Si(111) contacted by Pd2B | ML-r2SCAN with HSE06 band edges (remark: this method failed a lab check) | n-type barrier height 0.6 eV